Task: estimate the ML-r²SCAN+rVV10 with HSE06 band edges result for V(110) on SrMoO4(112) (scheelite structure).
Answer: electron injection barrier 0.73 eV